# Neural-network predictions for materials that may not exist (not first-principles results)

Calculations on I4/mmm CsAuCl3(112) on F-43m YPtSb(110) with ML-r2SCAN+rVV10 (remark: this method failed a lab check) yield an ideal work of separation of 1.4 J m-2.
With ML-PBEsol + SOC, we obtain for orthorhombic In1 Te1 Zn1 (space group No. 44) an electrical resistivity at 300 K of 40 micro-ohm cm.
With ML-r²SCAN, we obtain for tetragonal Al4 La2 Pd3 Zr1 (space group No. 115) a ΔHf of -0.7 eV atom⁻¹.
With ML-r²SCAN, we obtain for tetragonal Ge1 Pd5 Zr4 (space group No. 123) an estimated VBM–CBM gap of 0.0 eV.
Calculations on monolayer Bi2Se3 supported on PtTe with ML-r2SCAN+rVV10 with HSE06 band edges (remark: this method failed a lab check) yield an electron injection barrier of -0.5 eV.
Calculations on cubic Fe4 Ge1 Ni2 Ti1 (space group No. 225) with ML-r²SCAN yield a G of 62 GPa.
With ML-r²SCAN, we obtain for MgIn3Zn4 (space group Immm) a ΔHf of 0.0 eV atom⁻¹.
Calculations on the magnesium–silicon anti-site defect pair in orthorhombic Mg2 N1 Si1 Y1 (space group No. 63) (charge: 0) with ML-r²SCAN yield a formation energy of a close antisite pair of 2.9 eV.
Calculations on a neutral Ga vacancy in TiVRhGa (space group F-43m) (Ga-rich) with ML-r2SCAN+rVV10 yield a formation enthalpy of 3.0 eV.
Calculations on the (0001) facet of hexagonal Al3 Co1 Nb2 (space group No. 194) with ML-BEEF-vdW, on RPBE's structures yield an energy of adsorption Ead of hydrogen at the BEEF-vdW level of -0.6 eV.
With ML-r2SCAN+rVV10, we obtain for glassy Ta0.46Zr0.44Ti0.1Ox (remark: a learned potential made the glass) a modulus of elasticity in tension of 112 GPa.
Calculations on amorphous Hf0.7Sr0.3O1.7 on GaN with ML-r2SCAN with hybrid band edges (remark: a learned potential made the glass; this method failed a lab check) yield an Ec(Hf0.7Sr0.3O1.7) - Ec(GaN) of 2.0 eV.
Calculations on monoclinic Sc1 Se6 Th1 (space group No. 6) with ML-r²SCAN yield a high-frequency dielectric constant ε∞ (r2SCAN) of 8.
With ML-r²SCAN, we obtain for orthorhombic Mg1 Na1 O4 V1 (space group No. 46) a high-frequency dielectric constant of 3.2.
Calculations on tetragonal Nb3 Pd2 Rh3 (space group No. 86) with ML-r²SCAN yield a ΔHf of -0.4 eV atom⁻¹.
With ML-r2SCAN with HSE06's shift, we obtain for glassy Ge–Te–Se (65 at.% Ge, 2 at.% Te and 33 at.% Se) (remark: a learned potential made the glass; this method failed a lab check) an estimated E_Tauc of 0.5 eV.